Estimates, from a fitted model

For each compound: ML-estimated formation enthalpy [eV/atom]; ML-estimated volume per atom [Å³]
CaH9Rb2Sb | -0.28, 16.51
SrSc2Tl3AgTe6 | -0.93, 30.7
VHg2 | 0.07, 18.71
S2SiH4O10 | -1.62, 10.32
Sr2Sc2O5 | -3.57, 14.52
KFeCuF6 | -2.48, 13.85
VMo2 | -0.07, 15.03
Te3O | -0.38, 26.6
AgV3Se3 | -0.67, 18.33
I4/mcm Nb5Fe3 | -0.07, 15.32
Pt3Au | 0.04, 15.34
CsP3 | -0.38, 32.2
Li1.8In0.2 | -0.10, 19.82
Ti0.3O0.7H1.5 | -1.08, 8.16
ZnSn | -0.02, 21.8
Li2MnS3 (C2/m, monoclinic) | -1.13, 16.40